1. SbH3SO4F6 (P-1, No. 2): ML-r²SCAN+rVV10 hole mass 24.6 m_e
2. Ge4SiS6 (Cc): ML-r²SCAN+rVV10 hole mass 1.38 m_e
3. Ag2MgS2 (P-3m1, No. 164): ML-r2SCAN meta-GGA hole mass 0.91 m_e
4. Ra2SrPoO6 (R-3, No. 148): ML-r2SCAN meta-GGA hole mass 3.3 m_e